Within ML-DFT (r2SCAN), GaZr<sub>2</sub>MoN<sub>5</sub> (C2/m, No. 12) is found to have a mean linear thermal expansion at 300 K of 6.4 ppm/K. Within ML-r²SCAN, quasi-harmonic to first order, Sc<sub>3</sub>Rh<sub>2</sub>Si<sub>4</sub> (Cmcm, No. 63) is found to have a mean linear thermal expansion at 300 K by r2SCAN of 9.4 10⁻⁶/K. BaBi<sub>2</sub>O<sub>6</sub> (Fddd, No. 70) was studied in ML-DFT (r2SCAN), where its mean linear thermal expansion at 300 K equals 6.6 ppm/K. Ni<sub>31</sub>ZnO<sub>32</sub> (Cc, No. 9) was studied in ML-DFT (r2SCAN), where its mean linear thermal expansion at 300 K equals 9.0 ppm/K. Within ML-r²SCAN, quasi-harmonic to first order, CdIn2S4 (I-4) is found to have a mean linear thermal expansion at 300 K by r2SCAN of 6.9 10⁻⁶/K. Within ML-r²SCAN, quasi-harmonic to first order, Ir3Ti4 (Immm) is found to have a mean linear thermal expansion at 300 K by r2SCAN of 7.8 10⁻⁶/K. YCo4Zn8 (I4/mmm) was studied in ML-r²SCAN, quasi-harmonic to first order, where its mean linear thermal expansion at 300 K by r2SCAN equals 15.2 10⁻⁶/K. CaCo<sub>2</sub>O<sub>4</sub> (Pmmn, No. 59) was studied in ML-DFT (r2SCAN), where its mean linear thermal expansion at 300 K equals 6.6 ppm/K. Mg2GeO4 (Fd-3m) was studied in ML-r²SCAN, quasi-harmonic to first order, where its mean linear thermal expansion at 300 K by r2SCAN equals 6.7 10⁻⁶/K. Within ML-DFT (r2SCAN), Ni<sub>2</sub>ZrGa (Fm-3m, No. 225) is found to have a mean linear thermal expansion at 300 K of 13.5 ppm/K. Ca<sub>2</sub>Bi<sub>3</sub> (Immm, No. 71) was studied in ML-r²SCAN, quasi-harmonic to first order, where its mean linear thermal expansion at 300 K by r2SCAN equals 20.8 10⁻⁶/K. Within ML-r²SCAN, quasi-harmonic to first order, Nb<sub>2</sub>Rh (I-43m, No. 217) is found to have a mean linear thermal expansion at 300 K by r2SCAN of 6.9 10⁻⁶/K. Within ML-r²SCAN, quasi-harmonic to first order, Li<sub>5</sub>Bi<sub>4</sub>S<sub>9</sub> (I4/mmm, No. 139) is found to have a mean linear thermal expansion at 300 K by r2SCAN of 24.9 10⁻⁶/K. Within ML-r²SCAN+rVV10, quasi-harmonic to first order, CaAl<sub>4</sub>Si<sub>3</sub>SbP<sub>3</sub> (Imm2, No. 44) is found to have a mean linear thermal expansion at 300 K by r2SCAN of 5.6 10⁻⁶/K. Within ML-r²SCAN, quasi-harmonic to first order, Ca<sub>5</sub>(PO<sub>4</sub>)<sub>3</sub>Br (C2/c, No. 15) is found to have a mean linear thermal expansion at 300 K by r2SCAN of 13.8 10⁻⁶/K. Ba<sub>2</sub>Al<sub>9</sub>Ni<sub>2</sub>P<sub>3</sub> (P4/mmm, No. 123) was studied in ML-r²SCAN, quasi-harmonic to first order, where its mean linear thermal expansion at 300 K by r2SCAN equals 12.6 10⁻⁶/K.